Machine-learning estimates, not calculations

Task: estimate the estimated r2SCAN+rVV10 result for Fm-3m Ca(110) on P-3m1 Ta2C(01-11).
Answer: work of separation (WoS) 1.88 J/m^2

Task: estimate the estimated r2SCAN+rVV10 result for F-43m NiMnSb (110) with a P4/mbm Mo3B2 (100) overlayer.
Answer: work of separation (WoS) 3.66 J/m^2